Estimates, from a fitted model

RT ML-estimated θ_D of Ce2PbDy: 170 K
RT ML-estimated band gap of CaNd0.9La0.1Mn2O6.04: 1.35 electronvolts
RT ML-estimated θ_D of Ga3Cs7As6: 150 K
RT ML-estimated linear thermal expansion coefficient of CrGdTeO6: 9.2 10⁻⁶/K